Estimates, from a fitted model

For each compound: ML-estimated Debye temperature θ_D [K]; ML-estimated bulk modulus K [GPa]; ML-estimated melting point [kelvin]
MnLi<sub>2</sub>Sb<sub>2</sub>: 242 36.5 982
Rb<sub>3</sub>Cs<sub>5</sub>O: 55.5 3.16 395
ErAuZn: 215 94 1461
Ta<sub>0.19</sub>Hf<sub>0.81</sub>: 167 106 2150
SnCo<sub>2</sub>Lu: 322 134 1661
Zn<sub>2</sub>NbCs<sub>3</sub>O<sub>6</sub> (C2/m, No. 12): 250 57 1359
Cu<sub>2.9</sub>Tl<sub>0.1</sub>SbSe<sub>4</sub>: 230 60 883
Pr<sub>2</sub>CaO<sub>4</sub>: 398 112 2248
Ru<sub>2</sub>Tm<sub>2</sub>O<sub>7</sub>: 457 200 2033
TaGaTe2: 170 42.8 1233
K<sub>12</sub>Gd<sub>26</sub>S<sub>8</sub>: 168 28.7 1281
TlAg: 116 52 640
YGa<sub>1.98</sub>Al<sub>0.02</sub>: 334 75 1586
Ta<sub>5</sub>SiB<sub>2</sub> (I4/mcm, No. 140): 435 258 3020
FeSb2Sm6: 210 57 1541
Sn<sub>3</sub>MnYb<sub>5</sub>: 198 56 1426
In6La4Tm2Zr: 204 58 1468
I<sub>1.01</sub>Co<sub>0.49</sub>Zn<sub>0.005</sub>Ge<sub>0.495</sub>: 151 24.7 728
Rh<sub>2</sub>Al<sub>2</sub>Ba: 256 66 1533
GaZn<sub>3</sub>Pt<sub>6</sub>: 278 208 1476
LaY2As2: 256 71 2152
GaAg<sub>2</sub>Sr<sub>2</sub>: 195 38.5 910
Mg<sub>8</sub>SiRh<sub>4</sub>: 352 87 1230
PbSn<sub>3</sub>AgSmNd<sub>2</sub>: 208 61 1459